Learned estimates of DFT results for known or invented materials (not first-principles results):

crystal, space group, functional, static dielectric constant κ
Ta3Mo18Tc4S47, P3, ML-r2SCAN, 13.0
CdBeSe2, P-4m2, ML-r²SCAN and r²SCAN+rVV10, 9.1
Be3B7N7Te3, P-3, ML-r²SCANh, 7.0
Bi2CrO6, Aea2, ML-r2SCAN, 43.0